Estimated by a model fitted to DFT

## 4H-SiC in P63mc, N interstitial migration, +3 charge state
ML-r²SCAN results
migration barrier: 1.66 eV

## zinc-blende InP in F-43m, diffusion of P-site Se via P vacancies, +1 charge state
surrogate r²SCAN results
migration barrier: 2.26 eV